Formula; Space group; Case; Theory; Remark; Result
melt-quenched amorphous Se₄₈In₂₉Sb₂₃; -; -; ML-r2SCAN+rVV10; a learned potential made the glass; density 5.67 g/cc
Cd₀.₂₅Mg₀.₇₅S₀.₀₆₂₅Se₀.₉₃₇₅–InAs₀.₃₇₅P₀.₆₂₅ heterointerface on a (001) InP substrate; -; -; ML-HSE06+SOC; this method failed a lab check; conduction band offset Ec(InAs₀.₃₇₅P₀.₆₂₅) − Ec(Cd₀.₂₅Mg₀.₇₅S₀.₀₆₂₅Se₀.₉₃₇₅) -0.63 eV
CuInGe₂O₄; I4̄; (110)-oriented surface; ML-r2SCAN+rVV10; -; surface energy σ 0.45 J/m2
melt-quenched amorphous Se₅₄B₄₆ (mass density 1.993 g cm⁻³); -; -; ML-r2SCAN+rVV10; a learned potential made the glass; formation energy -0.06 eV/atom
RuSbAs; P2₁2₁2₁; V_Ru defect; ML-r2SCAN with HSE06 band edges; further charges may be stable; (1+/0) level relative to the valence band maximum 0.39 eV
La2SnS5; Pbam; interstitial Ar, in the growth that favours it most; ML-r2SCAN with HSE06 band edges; further charges may be stable; defect formation energy at mid-gap 3.11 eV
BeCdSi2As4; I-4; -; ML-r2SCAN meta-GGA; -; electronic part of the relative permittivity at the r²SCAN level 10.7
C₁₀H₁₆CaCuO₁₀; P1̄; -; ML-r2SCAN+rVV10; -; mh 21.7 m_e